Estimates, from a fitted model

ML-estimated bandgap [eV]:
triclinic Al2ZnTeS3 [P1, triclinic] = 3.42
HgTeO4 = 2.53
Sr2MgTe3 = 3.01
SrCaAl2Ge2N6 [P1] = 3.76
Cu2Ba2Ti2Tb2O11 = 1.89
BaV2H2Pb3O10 = 2.87
triclinic SrO5H9Cl0.2Br0.8 [P-1, triclinic] = 5.71
orthorhombic GaSc3Te6 [Cmc21, orthorhombic] = 0.65